Machine-learning estimates, not calculations

According to ML-HSE06, the nearest-neighbour pair of a single P atom replacing Hf and one Zr atom in place of a host Hf atom in monoclinic HfO2 in P21/c has a binding energy evaluated at the conduction band's bottom of 0.02 eV.
According to ML-estimated HSE06, F on O's site next to Na on Al's site in α-Al2O3 has a pair binding energy at total charge +1 of 0.96 eV.